Neural-network predictions for possibly hypothetical materials (not first-principles results)

We ran ML-r2SCAN meta-GGA on CoInRhRu (space group F$\bar{4}$3m) and found that its lateral contraction ratio ν is 0.33.
We ran ML-r2SCAN+rVV10 on Al2SnSe4 (space group R-3m) and found that its lateral contraction ratio ν is 0.30.
When C$_3$La$_2$N$_6$ (space group P3$_2$21) is calculated with ML-r2SCAN meta-GGA, the lateral contraction ratio ν is 0.35.
When BaMg2AlAu (space group I4mm) is calculated with ML-r2SCAN meta-GGA, the lateral contraction ratio ν is 0.34.
When Al2Ni5Pt5 (space group P6/mmm) is calculated with ML-r2SCAN meta-GGA, the lateral contraction ratio ν is 0.32.
When Ca$_3$Li$_4$O$_{10}$Ra$_2$Rb$_6$ (space group Cc) is calculated with ML-r2SCAN meta-GGA, the lateral contraction ratio ν is 0.31.
When NaInNbF6 (space group C2) is calculated with ML-r2SCAN+U, the lateral contraction ratio ν is 0.35.
When As$_2$Ba$_3$FSrTe$_3$ (space group I$\bar{4}$m2) is calculated with ML-r2SCAN+rVV10, the lateral contraction ratio ν is 0.29.
When Al$_2$Ni$_7$Ru$_7$Ta$_{10}$ (space group P$\bar{6}$m2) is calculated with ML-r2SCAN meta-GGA, the lateral contraction ratio ν is 0.33.
When Ba$_4$Ni$_2$Zn$_3$ (space group P2/m) is calculated with ML-r2SCAN meta-GGA, the lateral contraction ratio ν is 0.31.
When CoGe$_4$Rh$_3$Sr$_2$ (space group P$\bar{4}$m2) is calculated with ML-r2SCAN meta-GGA, the lateral contraction ratio ν is 0.27.
When Au$_2$F$_8$Zn (space group P2$_1$/c) is calculated with ML-r2SCAN meta-GGA, the lateral contraction ratio ν is 0.28.
When CaF$_6$Mn (space group P2$_1$/c) is calculated with ML-r2SCAN+U, the lateral contraction ratio ν is 0.21.
When O$_{12}$Sc$_2$W$_3$ (space group Pbcn) is calculated with ML-r2SCAN meta-GGA, the lateral contraction ratio ν is 0.23.
We ran ML-r2SCAN meta-GGA on CoGeSm (space group Pnma) and found that its lateral contraction ratio ν is 0.23.
When Al$_3$Sn$_{12}$V (space group P4/mmm) is calculated with ML-r2SCAN meta-GGA, the lateral contraction ratio ν is 0.36.
When HoPdGe₄ (space group P6/mmm) is calculated with ML-r2SCAN meta-GGA, the lateral contraction ratio ν is 0.33.
We ran ML-r2SCAN meta-GGA on Au$_4$Mg (space group I4/m) and found that its lateral contraction ratio ν is 0.40.
We ran ML-r2SCAN meta-GGA on AuPd$_4$Sc$_2$Sn (space group P$\bar{3}$m1) and found that its lateral contraction ratio ν is 0.38.
We ran ML-r2SCAN meta-GGA on As$_2$N$_3$SbY$_6$ (space group C2/m) and found that its lateral contraction ratio ν is 0.24.
We ran ML-r2SCAN+U on Mn$_2$O$_{10}$PaW$_2$ (space group C2/m) and found that its lateral contraction ratio ν is 0.32.
When CsIO$_4$ (space group I4$_1$/a) is calculated with ML-r2SCAN meta-GGA, the lateral contraction ratio ν is 0.31.
We ran ML-r2SCAN meta-GGA on YTiPd2 (space group Immm) and found that its lateral contraction ratio ν is 0.37.
We ran ML-r2SCAN meta-GGA on Ga$_8$NSb$_7$ (space group F$\bar{4}$3m) and found that its lateral contraction ratio ν is 0.28.